Predictions of a model fitted to DFT for possibly hypothetical materials (not first-principles results).

Calculations on TmCu7NiGeO11 [P2] with ML-r2SCAN+U yield a resistivity times mean free path along best axis of 91 ×10⁻¹⁶ Ω m².